Si on the Ga site in Ga2S3 (#12) (in the growth that favours it most) was studied in ML-r2SCAN with HSE06 band edges (remark: further charges may be stable), where its formation energy at the VBM for charge state +1 equals -0.85 eV.

Within ML-DFT (r2SCAN), Mg4Co7As6 (#216) is found to have a spin polarisation at the Fermi level of 8 %.

BiFe3O6 (#6) was studied in ML-hybrid DFT (HSE06), where its below-bandgap Fresnel reflectance equals 0.168.

FeF2Ag3Pt3 (#44) was studied in ML-DFT (r2SCAN), where its total density of states (TDOS) at EF equals 0.314 per eV per atom.

Sr3SeO6 (#31) was studied in ML-DFT (r2SCAN), where its phonon zero-point energy EZP equals 60.4 meV per atom.

Within ML-DFT (r2SCAN), KSnTaS5 (#2) is found to have a linear pressure coefficient of Eg of -91 meV/GPa.

Pd5Al3 (#140) was studied in ML-DFT (r2SCAN), where its mean sound speed equals 2.66 km s⁻¹.

BrBaF3 (#19) was studied in ML-r2SCAN shifted to the HSE06 gap with spin–orbit coupling, where its static index of refraction (electronic only) equals 1.68.

Within ML-r2SCAN and r2SCAN+rVV10, K2SiS3 (#12) is found to have a highest polar longitudinal optical phonon frequency of 622 cm^-1.

KMgMnAs2 (#119) was studied in ML-DFT (r2SCAN), where its logarithmic derivative of the magnetic moment with respect to volume equals 0.30.

Within ML-r2SCAN+U, LiCo4GaO8 (#11) is found to have a bulk modulus under hydrostatic loading of 190 GPa.

Gd3Al4Te3HO20 (P212121) was studied in ML-DFT (r2SCAN), where its linear pressure coefficient of Eg equals 34 meV/GPa.

Within ML-DFT (r2SCAN), BaYB12 (#225) is found to have an optical absorption per unit volume of a small spherical particle in water between 400 and 700 nm of 5.60 μm²/μm³.

Within ML-r2SCAN+rVV10 with HSE06 band edges, Fm-3m CaO(100) on Pnma InSbS3(001) is found to have a barrier height for electrons going from InSbS3 to CaO of 3.85 eV.

NaMo(PO4)F2 (#14) was studied in ML-r2SCAN+rVV10, where its energy change from FM to the most stable non-FM ordering equals -3 meV per magnetic atom.

Within ML-DFT (r2SCAN), NbSc3Ga2C2 (#156) is found to have a resistivity–mean free path product (ρλ) of 18.8 ×10⁻¹⁶ Ω m².

Sr2HgSn (#225) was studied in ML-r2SCAN with spin–orbit coupling, where its conduction-band spin-splitting constant α equals 0.0001 eV Å.

BaAs2Si2 (I4/mmm) was studied in ML-DFT (r2SCAN), where its stiffness coefficient c12 equals 36 GPa.

Se16H12O2Te2 (#14) was studied in ML-r2SCAN with spin–orbit coupling, where its Eg (r2SCAN+SOC) equals 1.37 eV.

Within ML-DFT (r2SCAN), ordered Hf1.5Ti0.5Ni (#99) is found to have a density of 11.4 g/cm3.

Within ML-DFT (r2SCAN), Ca7Pd10 (#166) is found to have a lowest plasmon energy of 8.4 eV.

Within ML-DFT (r2SCAN), Sr2PdAu4Ga3 (#115) is found to have a density of 10.0 g/cm3.

Within ML-DFT (r2SCAN), Sr2Ag3Ga4In2 (#65) is found to have a stiffness coefficient c13 of 46 GPa.

Within ML-DFT (r2SCAN), SrNa6Ge (#166) is found to have a Pugh's ductility index (B/G) of 2.24.